These calculated values have been blurred a little, so none is exact

baddeleyite-type HfO2, Sn at a Hf site paired with a vacancy on the Hf site by approximate HSE06 (remark: the host may rearrange around Sn_Hf–v_Hf(0); Sn_Hf–v_Hf can rearrange into a lower defect; the host may rearrange around v_Hf(0)) -> pair binding energy (Sn_Hf(0) + v_Hf(0) → Sn_Hf–v_Hf(0)) -0.52 eV
alpha-Al2O3, Fe on the Al site by approximate HSE06 -> ε(+2/+1) − E_V 0.64 eV
wurtzite AlN (P63mc), nearest-neighbor pair of a vacant aluminum site and yttrium replacing an aluminum atom by approximate HSE06 (remark: Y_Al–v_Al can rearrange into a lower defect) -> E_C − ε(-1/-2) 3.54 eV
4H-SiC, Ga substituting for Si next to a C_i interstitial by approximate HSE06 -> binding energy (positive if they attract) (Ga_Si(-1) + C_i(+2) → Ga_Si–C_i(+1)) 1.42 eV